HfPtO4 [Pca2_1, orthorhombic] was studied in ML-r2SCAN+D4, where its shear modulus equals 91 GPa.

Within ML-G0W0 with spin-orbit coupling, Li3TeF [Pm-3m, cubic] is found to have a predicted band gap of 4.7 eV.

Within ML-r2SCAN+rVV10 with HSE06 band edges, cubic BaSnO3(110) covered by monoclinic MgMoO4(110), coincidence cell 2 is found to have a valence offset (film less substrate) of -0.4 eV.

a-Mg0.62Zr0.38O1.202N0.119 was studied in ML-r2SCAN with HSE06's shift (remark: a learned potential made the glass; this method failed a lab check), where its predicted Tauc gap equals 4.3 eV.

a-(Al2O3)0.791(MgO)0.182(La2O3)0.027 was studied in ML-r2SCAN+rVV10 (remark: a learned potential made the glass), where its Young's modulus equals 147 GPa.

Within ML-r2SCAN, ZnWO4 [P-1, triclinic] (temperature: 300 K) is found to have an isotopically pure lattice thermal conductivity of 1.7 W/(m K).

Within ML-r2SCAN with HSE06's shift, a-(SiO2)0.305(GeO2)0.282(ZrO2)0.282(B2O3)0.13 (remark: a learned potential made the glass; this method failed a lab check) is found to have a predicted Tauc gap of 5.7 eV.

Within ML-r2SCAN, InGaCu3O4 [Cm, monoclinic] is found to have a predicted band gap of 0.0 eV.